## SrHgMo2O8 (space group P21/c)
ML-HSE results
predicted band gap: 4.20 eV

## Zn₂Ga₅AgS₆O₄ (space group Pmm2)
ML-G0W0 from HSE06 with spin-orbit coupling results
predicted band gap: 2.78 eV

## YPd2 (space group Immm), (110) surface
ML-r²SCAN+rVV10 results
work function: 3.74 eV

## MgSe₁₋ₓTeₓ (x = 0.9375)/ZnₓCd₁₋ₓTe (x = 0.5) heterojunction grown on CdTe(110)
ML-HSE06 + SOC results
remark: this method failed a lab check
hole barrier from the first layer into the second: -0.77 eV

## amorphous B₀.₉₁Si₀.₀₉O₁.₅₄₅
ML-r²SCAN+rVV10 results
remark: a learned potential made the glass
Young's modulus: 32.5 GPa

## In₀.₇₅Ga₀.₂₅As₀.₈₁₂₅Sb₀.₁₈₇₅/InₓAl₁₋ₓAs (x = 0.4375) heterojunction grown on GaSb(001)
ML-HSE06 + SOC results
remark: this method failed a lab check
electron barrier from the first layer into the second: 0.64 eV

## rubidium metavanadate (space group P1)
ML-HSE results
electronic permittivity: 2.88

## CaSiAs2S6 (space group P1)
ML-r²SCAN, without spin-orbit coupling, over all directions results
mean electron mass: 1.08 electron masses

## bilayer Nb₃SiTe₆
ML-r²SCAN+rVV10 results
remark: this method failed a lab check
work of separation: 0.360 J/m²

## BaScO(BO₃) (space group Pnma)
ML-HSE results
electronic permittivity: 3.34

## Ba₆Al₇InNi₈ (space group C2/m)
ML-r²SCAN results
bulk modulus: 38.3 GPa

## Ir₂VO₇(110) surface (space group C2/c)
ML-r²SCAN results
surface energy: 1.17 J/m²